# Output of a DFT surrogate for materials that may not exist (not simulated directly)

When an interstitial H atom in tetragonal magnesium orthotitanate (Mg2TiO4) (P4_122, tetragonal) is calculated with ML-HSE06 (remark: further charges may be stable), the (+/0) charge transition level above the VBM is 4.12 eV.
We ran ML-r²SCAN with HSE06 band edges on Tm on Zn's site in ZnTiO3 (R3c) (remark: further charges may be stable; 4f levels left out) and found that its (+/0) charge transition level above the VBM is 3.87 eV.
When interstitial H in Pd3P2S8 (P-3m1) is calculated with ML-HSE06 (remark: further charges may be stable), the (+/0) charge transition level above the VBM is 1.89 eV.
We ran ML-r²SCAN with HSE06 band edges on the Zn self-interstitial in tetragonal Zn3HgTe4 (I-42m, tetragonal) (remark: further charges may be stable) and found that its (+/0) charge transition level above the VBM is 1.12 eV.
We ran ML-r²SCAN with HSE06 band edges on Ti substituting for Al in triclinic Ba3Al4O9 (P-1, triclinic) (remark: further charges may be stable) and found that its (+/0) charge transition level above the VBM is 4.54 eV.
When interstitial Li in PtSe2 (Pmn21) is calculated with ML-r²SCAN+rVV10 with HSE06 band edges (remark: further charges may be stable), the (+/0) charge transition level above the VBM is 0.71 eV.
When interstitial Se in AgAsSe (Pna21) is calculated with ML-r²SCAN+rVV10 with HSE06 band edges (remark: further charges may be stable), the (+/0) charge transition level above the VBM is 0.17 eV.
We ran ML-HSE06 on Cl substituting for S in rhombohedral MgAlGaSe2S (R3m, rhombohedral) (remark: further charges may be stable) and found that its (+/0) charge transition level above the VBM is 1.81 eV.
When In on Sn's site in TiSn2O4 (P42/mbc) is calculated with ML-HSE06 (remark: further charges may be stable), the (+/0) charge transition level above the VBM is 0.74 eV.
We ran ML-HSE06 on a missing F atom in monoclinic MgTePS3F5 (P2, monoclinic) (remark: further charges may be stable) and found that its (+/0) charge transition level above the VBM is 1.29 eV.
When interstitial H in Mg2B24C (P-4n2) is calculated with ML-DD-RSH-CAM (remark: further charges may be stable), the (+/0) charge transition level above the VBM is 2.45 eV.
When Ca substituting for Sc in orthorhombic ScInS3 (Pnma, orthorhombic) is calculated with ML-HSE06 (remark: further charges may be stable), the (+/0) charge transition level above the VBM is 0.31 eV.
When the Bi self-interstitial in rhombohedral bismuth telluride (Bi2Te3) (R-3c, rhombohedral) is calculated with ML-r²SCAN+rVV10 with HSE06 band edges (remark: further charges may be stable), the (+/0) charge transition level above the VBM is 0.83 eV.
When Br substituting for Se in orthorhombic Rb3NbSe4 (Pnma, orthorhombic) is calculated with ML-r²SCAN+rVV10 with HSE06 band edges (remark: further charges may be stable), the (+/0) charge transition level above the VBM is 1.81 eV.
We ran ML-DD-RSH-CAM on a N-on-Si antisite in trigonal silicon nitride (Si3N4) (P31c, trigonal) (remark: further charges may be stable) and found that its (+/0) charge transition level above the VBM is 1.79 eV.
We ran ML-r²SCAN with HSE06 band edges on the O self-interstitial in tetragonal lead zirconate (PbZrO3) (I4/m, tetragonal) (remark: further charges may be stable) and found that its (+/0) charge transition level above the VBM is 0.70 eV.